Estimated by a model fitted to DFT

| crystal | space group | case | functional | result |
|---|---|---|---|---|
| GaN | - | nearest-neighbor Sn$_{Ga}$–F$_{i}$ pair | ML-predicted HSE06 | binding energy (positive if they attract) (Sn_Ga(+1) + F_i(-1) → Sn_Ga–F_i(0)) 0.62 eV |
| monoclinic ordered Hf$_{0.5}$Zr$_{0.5}$O$_2$ | Pc, no. 7 | nearest-neighbor Si$_{Zr}$–Zn$_{Zr}$ pair, chemically ordered alloy | ML-estimated HSE06 | binding energy (positive if they attract) (Si_Zr(+1) + Zn_Zr(+1) → Si_Zr–Zn_Zr(+2)) 0.72 eV |
| monoclinic HfO$_2$ | - | nearest-neighbor Re$_{Hf}$–N$_{i}$ pair | ML-HSE06 | binding energy (positive if they attract) (Re_Hf(-1) + N_i(-3) → Re_Hf–N_i(-4)) -0.04 eV |
| α-Al$_2$O$_3$ | R-3c, no. 167 | nearest-neighbor Cl$_{O}$–Se$_{O}$ pair | ML-HSE06 | binding energy (positive if they attract) (Fermi level at mid-gap) 0.37 eV |